Source of all values: a machine-learned model estimating the named method's output, not calculations or measurements. Some random noise has been added.

The ML-estimated HSE06 prediction for the pairing energy for neutral defects (> 0 is attractive) of S on Ge's site next to Sr on Si's site in zinc-blende SiGe (F-43m, an ordered alloy) is 3.3 eV.
Density functional theory with ML-estimated HSE06 puts the binding energy of the complex (energy cost of separating the pair) for neutral pair from neutral constituents for a vacancy of Ge next to Sn on Ge's site in zinc-blende SiGe (F-43m, an ordered alloy) at about 1.1 eV.
If ML-estimated HSE06 is used for Te on Ge's site next to interstitial Ni in diamond-cubic Ge (Fd-3m), the resulting association energy (neutral defects, positive means attraction) is 0.4 eV.
For the defect in α-germanium made by adding an extra Pt atom between lattice sites to a vacancy whose nearest neighbours include two Al, the ML-estimated HSE06 sequential binding energy (energy with which the preformed neutral cluster holds one further neutral interstitial) is 4.36 eV.
For the pairing energy for neutral pair from neutral constituents (energy cost of separating the pair) of a complex of a Zr dopant on a Ge site and the H interstitial in zinc-blende SiGe (an ordered alloy), ML-estimated HSE06 yields about 1.9 eV.
We consider the Na interstitial neighboring a substitutional F impurity (Naᵢ–F_Si) in Si, for which the ML-estimated HSE06 binding energy of the complex (energy cost of separating the pair) for neutral pair from neutral constituents is about 2.1 eV.
